Zn deposited on HfO2 | ML-DFT-r2SCAN (remark: a learned potential made the glass; this method failed a lab check) | effective work function: 3.85 eV
W31Rh [Fm-3m] | ML-DFT-r2SCAN | shear modulus: 157 GPa
Sr6Y4Be3Te3As8 [P6_3/mmc], temperature: 300 | ML-DFT-r2SCAN | mean lattice thermal conductivity with one isotope of each element at 300 K by the Boltzmann equation in r2SCAN: 3.4 W/(m K)
Cs12Au4S7Se [R32] | ML-DFT-r2SCAN | formation energy: -1.10 eV per atom
Cu2WS4(001) on top of ZnSnF6(01-12) | ML-r²SCAN+rVV10 with HSE06 band edges | valence offset (film less substrate): 5.27 eV
CdMg on amorphous HfSiO4 with 7 O/nm² between them | ML-DFT-r2SCAN (remark: a learned potential made the glass) | unrelaxed work of separation: 2.75 J/m²
Cd2P6O17 [P2_1/c] | ML-DFT-HSE06 | predicted band gap: 6.53 eV
C16H12N6Pd [P2_1/c] | ML-r²SCAN+rVV10 | formation energy: 0.09 eV per atom